These calculated values have been blurred a little, so none is exact.

Property: hole barrier; system: the LuRh2 (100) [Fd-3m]/ZnGeN2 (010) [Pna21] interface (remark: this method failed a lab check: a barrier's change between two metals on one substrate); approximate r²SCAN+rVV10 with HSE06 band edges value: about 1.64 eV.
Estimated segregation energy at the deepest site for Zn in Mo at 500 K (approximate r²SCAN): about -0.89 eV.
In approximate HSE, the metastable transition level below conduction band (-2/-3) associated with the vacancy–sulfur complex (V_Si–S_O) in α-quartz SiO2 is about 0.07 eV.
Approximate r²SCAN puts the migration barrier (in all three dimensions) for H migration by the interstitial mechanism in YOF (R-3m, rhombohedral, charge -1) at 1.30 eV.
For the shift of the electron barrier for the Si0.5Ge0.5/amorphous Ti0.50(Si,Ge)0.50 interface (sample 15) with Sn in place of Si at site 1 of layer 3 (neighboring atoms: 2 Ge and 2 Si), the approximate r²SCAN (VASP, relaxed, force limit: 0.01, spin orbit: False) value is 0.08 eV.
